Surrogate-model predictions

Task: estimate the ML-predicted r2SCAN+rVV10 result for Cmcm ZrGe2(021) on Fm-3m Co2FeAl(110).
Answer: separation work 2.83 J m-2

Task: estimate the ML-predicted r2SCAN+rVV10 result for Fm-3m Al(110) on Fm-3m YB12(110).
Answer: separation work 2.38 J m-2

Q: What does ML-predicted r2SCAN+rVV10 give for the monoclinic Ta2Te3 (20-1)/tetragonal ZnGa2S4 (100) interface (remark: this method failed a lab check: work of separation)?
A: The separation work is 0.21 J m-2.

Q: What does ML-predicted r2SCAN+rVV10 give for the hexagonal Na3Sb (10-10)/orthorhombic perovskite YScO3 (110) interface?
A: The separation work is 1.1 J m-2.

Q: What does ML-predicted r2SCAN+rVV10 give for the SiO2 (100) (P4_12_12)/cubic VFeSb (110) interface?
A: The separation work is 2.14 J m-2.

Q: What does ML-predicted r2SCAN+rVV10 give for Fm-3m Ni(111) on I4/mmm Gd2BiO2(101)?
A: The separation work is 1.89 J m-2.

Q: What does ML-predicted r2SCAN+rVV10 give for the orthorhombic TiGe2 (010)/CsCl-type YbPd (111) interface?
A: The separation work is 2.92 J m-2.

Task: estimate the ML-predicted r2SCAN+rVV10 result for the monoclinic TaON (111)/tetragonal Bi2OS2 (001) interface.
Answer: separation work 0.55 J m-2